# Output of a DFT surrogate for known or invented materials (not simulated directly)

MgZrTe2IBr (P3m1) was studied in ML-r²SCAN+D4, where its incompressibility equals 20.7 GPa. Within ML-r²SCAN+rVV10, Hf2Ge (I4/mcm) is found to have an incompressibility of 146 GPa. Sc4SbTe3 (I4/mmm) was studied in ML-r2SCAN, where its incompressibility equals 68 GPa. H2GaSi2 (I-4m2) was studied in ML-r2SCAN, where its incompressibility equals 39.3 GPa.